Surrogate-model predictions

Compound, Space group, Case, Method, Migration barrier [eV]
monoclinic zirconium dioxide, P21/c, "nickel hopping between interstitial positions, +3 charge state", ML-predicted r2SCAN meta-GGA, 3.32
zinc telluride, -, "diffusion of tellurium-site arsenic via tellurium vacancies, -1 charge state", ML-estimated r2SCAN meta-GGA, 1.99
bixbyite scandia, Ia-3, "nitrogen hopping between interstitial positions, +1 charge state", ML-predicted r2SCAN meta-GGA, 1.56